Properties predicted by machine learning for possibly hypothetical materials (not calculations)

According to ML-r²SCAN and r²SCAN+rVV10, In2SnTe4 in Pm has a static dielectric constant of 21.7.

At the ML-DFT-r2SCAN level, Si3Zr on amorphous SiO2 (remark: a learned potential made the glass; this method failed a lab check) shows a Φm,eff of 4.15 eV.

At the ML-r²SCAN+rVV10 level, Bi2Se2Te(201) in Pnma shows a surface formation energy of 0.31 J/m^2.

According to ML-r²SCAN+rVV10, the Mo2C (110) (ζ-Fe2N type)/Rh (111) interface (remark: this method failed a lab check) has a work of separation of 4.69 J/m^2.